Estimates from a network trained on simulations:

Ir₉Ag₁₇As (R3m), (0001)-oriented surface by ML-r2SCAN => E_surf 0.86 J m-2
Mg₅Al₂Te₈ (I-4m2), (1 1 0)-oriented surface by ML-r²SCAN+rVV10 => E_surf 0.48 J m-2
CaRhBi (Pnma), (010) surface by ML-PBEsol => E_surf 0.90 J m-2
CaCd₂Sb₂ (Pba2), (1 1 0)-oriented surface by ML-r2SCAN => E_surf 0.47 J m-2
Pd₅AuAl (P4/mmm), (2 1 1)-oriented surface by ML-r2SCAN => E_surf 1.49 J m-2
Sc₂Cd₂N (P-3m1), (0001)-oriented surface by ML-r2SCAN => E_surf 0.82 J m-2
Fe₂SnTe (P-4m2), (1 1 1)-oriented surface by ML-r2SCAN => E_surf 0.47 J m-2
BaGa₂SiS₆ (P1), (1 1 0)-oriented surface by ML-r2SCAN => E_surf 0.49 J m-2
MnTiBr₆ (P-31c), (0001)-oriented surface by ML-r²SCAN+rVV10 => E_surf 0.12 J m-2
Ta2Mn2O3 (C2/m), (20-3) surface by ML-r2SCAN => E_surf 1.25 J m-2
Bi₂GeO₅ (Cmc2₁), (0 2 1)-oriented surface by ML-r2SCAN => E_surf 0.76 J m-2
YSc₁₁Ga₁₂N₂₄ (Pm), (1 0 -1)-oriented surface by ML-r2SCAN => E_surf 1.52 J m-2